Al₃CoNi₂ in Pbam, #55; ML-GGA-PBEsol; electrical resistivity at 300 K: 8 micro-ohm cm
CaAu₂Al₂ in P4/nmm, #129; ML-PBEsol with spin–orbit coupling; electrical resistivity at 300 K: 22 micro-ohm cm
IrGe₂ in Fm-3m, #225; ML-r²SCAN; electrical resistivity at 300 K: 30 micro-ohm cm
Sr2CoGeSi2 in Pmm2; ML-r²SCAN; electrical resistivity at 300 K: 49 micro-ohm cm
ScAlGa in Pnma, #62; ML-r²SCAN; electrical resistivity at 300 K: 29 micro-ohm cm
Ba₄P₃RhAu₃ in P2₁3, #198; ML-r²SCAN; electrical resistivity at 300 K: 131 micro-ohm cm
Hf₆Ta₄Cr₃C₁₀ in Cm, #8; ML-r²SCAN; electrical resistivity at 300 K: 53 micro-ohm cm
CaBC₅ in P6/mmm, #191; ML-r²SCAN; electrical resistivity at 300 K: 11 micro-ohm cm
Y₂GaHf₃N₃ in C2/m, #12; ML-r²SCAN; electrical resistivity at 300 K: 44 micro-ohm cm
CrTa₅Te₄ in Cmmm, #65; ML-r²SCAN; electrical resistivity at 300 K: 76 micro-ohm cm
ReCd2 in P6/mmm; ML-r²SCAN; electrical resistivity at 300 K: 19 micro-ohm cm
YScP₈Pd₄ in I4/mmm, #139; ML-r²SCAN; electrical resistivity at 300 K: 55 micro-ohm cm
Fe₅Co₂Al₇ in P2/m, #10; ML-r²SCAN; electrical resistivity at 300 K: 29 micro-ohm cm
Al₉Zn₂Ni₃Ru₇ in Cmmm, #65; ML-PBEsol with spin–orbit coupling; electrical resistivity at 300 K: 10 micro-ohm cm
Zr₃TiSn in P2₁/c, #14; ML-PBEsol with spin–orbit coupling; electrical resistivity at 300 K: 192 micro-ohm cm
BaMn5As3 in P-62m; ML-GGA-PBEsol; electrical resistivity at 300 K: 165 micro-ohm cm
Y5RuTa9 in I4/mmm; ML-r²SCAN; electrical resistivity at 300 K: 97 micro-ohm cm
VFe₃As₄ in Pm, #6; ML-r²SCAN; electrical resistivity at 300 K: 101 micro-ohm cm
ZrAs in I41/amd; ML-r²SCAN; electrical resistivity at 300 K: 34 micro-ohm cm
Zr₂Sc₁₈NbIn₃ in P-3m1, #164; ML-PBEsol with spin–orbit coupling; electrical resistivity at 300 K: 182 micro-ohm cm
TiV₂C₃ in C2/m, #12; ML-r²SCAN; electrical resistivity at 300 K: 39 micro-ohm cm
LaHfCo5Ni5 in Cmm2; ML-PBEsol with spin–orbit coupling; electrical resistivity at 300 K: 42 micro-ohm cm
YNi₆Zn₆ in Immm, #71; ML-r²SCAN; electrical resistivity at 300 K: 18 micro-ohm cm
Gd₂Os in Fm-3m, #225; ML-r²SCAN; electrical resistivity at 300 K: 52 micro-ohm cm
Rh₄Ta₅ in I4/mmm, #139; ML-GGA-PBEsol; electrical resistivity at 300 K: 36 micro-ohm cm
Ge5Te6Pt6Rh in Imm2; ML-PBEsol with spin–orbit coupling; electrical resistivity at 300 K: 38 micro-ohm cm
Zr3Sc2Ag25 in F-43m; ML-r²SCAN; electrical resistivity at 300 K: 48 micro-ohm cm
Y₁₆Sc₄SbS₅ in I4/mmm, #139; ML-r²SCAN; electrical resistivity at 300 K: 139 micro-ohm cm
La₂Pd₁₅Ag₂ in R-3m, #166; ML-GGA-PBEsol; electrical resistivity at 300 K: 58 micro-ohm cm
Ca₃Au₂ in P4/mbm, #127; ML-PBEsol with spin–orbit coupling; electrical resistivity at 300 K: 29 micro-ohm cm
Zr₃Ge in Cm, #8; ML-r²SCAN; electrical resistivity at 300 K: 152 micro-ohm cm
Ta₂Fe₃Ge in P6₃/mmc, #194; ML-GGA-PBEsol; electrical resistivity at 300 K: 103 micro-ohm cm